Approximate values: calculated results with some random noise added.

This section concerns orthorhombic CuSe₂ (101) deposited on cubic Si (100) (remark: this method failed a lab check: a barrier's change between two metals on one substrate), whose electron barrier in approximate r²SCAN+rVV10 with HSE06 band edges is about 0.31 eV.
Estimated hole barrier from the lower sheet into the upper for monolayer LaOBr stacked on monolayer YOBr (remark: this method failed a lab check: barrier for holes) (approximate r²SCAN+rVV10 with HSE06 band edges): 0.02 eV.
The binding energy (positive if they attract) (Zn_Ga(+1) + v_Ga(+1) → Zn_Ga–v_Ga(+2)) obtained with approximate PBE0 for Zn on Ga's site next to a vacancy of Ga in β-Ga2O3 (C2/m) (remark: Zn_Ga–v_Ga(+2) can rearrange into a lower defect; the host may rearrange around Zn_Ga–v_Ga(+2); Zn_Ga–v_Ga can rearrange into a lower defect; v_Ga(+1) can rearrange into a lower defect; the host may rearrange around v_Ga(+1); v_Ga can rearrange into a lower defect) is 0.91 eV.
We report the approximate hybrid DFT (HSE06) migration barrier (in all three dimensions) for Zr migration by the interstitial mechanism in GaP (F-43m, zinc-blende, charge 0, unpaired electrons: 2) as about 1.05 eV.
If approximate r²SCAN+rVV10 with HSE06 band edges is used for F-43m ZnS(110) on C2/c ZnSiO3(100), the resulting valence offset (film less substrate) is 2.2 eV.
